Surrogate-model predictions

At the estimated r2SCAN+rVV10 level, orthorhombic CuSe2(010) covered by tetragonal HfH2(101) shows a W_sep of 2.1 J/m2.
According to estimated r2SCAN+rVV10, cubic PdCu3(110) covered by tetragonal WSi2(101) has a W_sep of 3.4 J/m2.